Crystal; Functional; Remark; n-type Schottky barrier height [eV]
L12 NbRh₃ (111)/α-AlAsO₄ (0001) interface; ML-r2SCAN+rVV10 with HSE06 band edges; this method failed a lab check; 1.20